# Machine-learning estimates for possibly hypothetical materials (not first-principles results)

Calculations on Sr<sub>2</sub>OsO<sub>5</sub>(OH) (space group P1) with ML-HSE yield an electronic permittivity of 4.03.

Calculations on an indium(001) contact to single-layer platinum diselenide with ML-r2SCAN+rVV10 with HSE06 band edges (remark: this method failed a lab check) yield an electron barrier of 0.69 eV.

With ML-r2SCAN with HSE06's shift, we obtain for amorphous La47Al46Mo7 oxynitride with 16% N (remark: a learned potential made the glass; this method failed a lab check) an estimated Tauc gap of 3.86 eV.

Calculations on aluminum(111) bonded to bixbyite-type yttrium oxide (110) with ML-r2SCAN+rVV10 (remark: this method failed a lab check) yield a work of separation of 1.22 J/m².